AsGa$_2$S$_4$ [#74], neutral arsenic monovacancy (V$_{\mathrm{As}}$), arsenic chemical potential at its upper limit | ML-r2SCAN+rVV10 | formation energy -0.4 eV